Values estimated by a neural network (not first-principles results).

## rhombohedral Sb2Te3(0001) on an anosovite-type Ta3N5(001) substrate
ML-r2SCAN+rVV10 with HSE06 band edges results
Ev(Sb2Te3) - Ev(Ta3N5): 0.24 eV